Surrogate-model predictions

According to ML-predicted HSE06, La on Al's site next to Na on Al's site in θ-Al2O3 [C2/m] has a binding energy (positive if they attract) (La_Al(0) + Na_Al(-2) → La_Al–Na_Al(-2)) of 0.24 eV. At the ML-HSE06 level, the Ag-Lu pair (Ag_{Hf}–Lu_{Hf}) in monoclinic HfO2 shows a binding energy (positive if they attract) (Ag_Hf(+1) + Lu_Hf(-1) → Ag_Hf–Lu_Hf(0)) of 0.79 eV. According to surrogate HSE06, Au on Si's site next to C on Si's site in 4H-SiC [P63mc] (remark: shallow levels aren't counted) has a transition level above valence band (+1/0) of 0.18 eV. At the ML-predicted HSE06 level, the Ga-N pair (Ga_{Si}–N_{i}) in low quartz (SiO2) (remark: shallow levels aren't counted) shows a transition level above valence band (+1/0) of 1.86 eV.